Estimated by a model fitted to DFT

With ML-HSE06, we obtain for a Be atom occupying a Hf lattice site neighboring a La atom occupying a Hf lattice site in monoclinic HfO₂ (remark: shallow levels aren't counted) a transition level above valence band (-1/-3) of 2.08 eV.